Approximate values from a learned model for possibly hypothetical materials (not calculations):

At the ML-r2SCAN level, Rb2K2SeO5 [P42/mnm] (at 300 K) shows a heat-capacity-weighted anharmonic phonon linewidth as a percentage of frequency of 6.23.
According to ML-r2SCAN, NaMg10Sb6P [P21] (at 300 K) has a heat-capacity-weighted anharmonic phonon linewidth as a percentage of frequency of 4.78.
At the ML-r2SCAN level, ZnCaO2 [P-4m2] (for T = 300 K) shows a heat-capacity-weighted anharmonic phonon linewidth as a percentage of frequency of 1.79.
At the ML-r2SCAN level, Cu3SrO4 [Pm-3n] (for T = 300 K) shows a heat-capacity-weighted anharmonic phonon linewidth as a percentage of frequency of 1.38.
At the ML-r2SCAN+U level, Ge2MnCoO5 [C2/c] (for T = 300 K) shows a heat-capacity-weighted anharmonic phonon linewidth as a percentage of frequency of 2.39.
At the ML-r2SCAN level, Ag2O3 (silver(III) oxide) [R-3c] (for T = 300 K) shows a heat-capacity-weighted anharmonic phonon linewidth as a percentage of frequency of 1.24.
At the ML-r2SCAN+rVV10 level, K8Pa3Ga2Cu6Te16 [P-1] (at 300 K) shows a heat-capacity-weighted anharmonic phonon linewidth as a percentage of frequency of 4.16.
At the ML-r2SCAN level, VSm3O7 [Amm2] (for T = 300 K) shows a heat-capacity-weighted anharmonic phonon linewidth as a percentage of frequency of 3.80.
According to ML-r2SCAN+U, Mn3Fe2Ti3O12 [Ia-3d] (at 300 K) has a heat-capacity-weighted anharmonic phonon linewidth as a percentage of frequency of 6.61.
According to ML-r2SCAN, In3Tl3TiGe2O12 [Cm] (for T = 300 K) has a heat-capacity-weighted anharmonic phonon linewidth as a percentage of frequency of 6.15.
At the ML-r2SCAN level, TiZnCu2O4 [P2/m] (for T = 300 K) shows a heat-capacity-weighted anharmonic phonon linewidth as a percentage of frequency of 4.99.
At the ML-r2SCAN+rVV10 level, In2Te2S [Cc] (for T = 300 K) shows a heat-capacity-weighted anharmonic phonon linewidth as a percentage of frequency of 1.71.
According to ML-r2SCAN, TiLa2Ga2O8 [C2/m] (for T = 300 K) has a heat-capacity-weighted anharmonic phonon linewidth as a percentage of frequency of 3.51.
At the ML-r2SCAN+rVV10 level, In3ScS6 [R-3] (for T = 300 K) shows a heat-capacity-weighted anharmonic phonon linewidth as a percentage of frequency of 3.41.
According to ML-r2SCAN, VGd3CsPO10 [P-1] (for T = 300 K) has a heat-capacity-weighted anharmonic phonon linewidth as a percentage of frequency of 2.61.
According to ML-r2SCAN, UO2Cl2 (uranyl chloride) [Pnma] (for T = 300 K) has a heat-capacity-weighted anharmonic phonon linewidth as a percentage of frequency of 3.48.
According to ML-r2SCAN+U, SrBr2F6 [P-31m] (for T = 300 K) has a heat-capacity-weighted anharmonic phonon linewidth as a percentage of frequency of 6.31.
At the ML-r2SCAN level, Sc2Y4O9 [P21/c] (for T = 300 K) shows a heat-capacity-weighted anharmonic phonon linewidth as a percentage of frequency of 3.51.
At the ML-r2SCAN level, BeSc2S4 [I41/amd] (at 300 K) shows a heat-capacity-weighted anharmonic phonon linewidth as a percentage of frequency of 1.17.
According to ML-r2SCAN, RaLaCuO5B [P4bm] (for T = 300 K) has a heat-capacity-weighted anharmonic phonon linewidth as a percentage of frequency of 3.75.
According to ML-r2SCAN+rVV10, AlOI (aluminum oxyiodide) [Pmmn] (for T = 300 K) has a heat-capacity-weighted anharmonic phonon linewidth as a percentage of frequency of 1.65.
According to ML-r2SCAN, Sr2Al2TiO7 [P21] (at 300 K) has a heat-capacity-weighted anharmonic phonon linewidth as a percentage of frequency of 2.38.
According to ML-r2SCAN+rVV10, MoGeSiP6 [P1] (for T = 300 K) has a heat-capacity-weighted anharmonic phonon linewidth as a percentage of frequency of 0.39.